Surrogate-model predictions for possibly hypothetical materials:

According to ML-r2SCAN+rVV10 with HSE06 band edges, CuAu(101) on LiAlO2(100) (γ-LiAlO2 structure) has an electron barrier of 2.82 eV.
At the ML-HSE06 level, C18H18Br2O10 [P-1] shows an estimated band gap of 4.02 eV.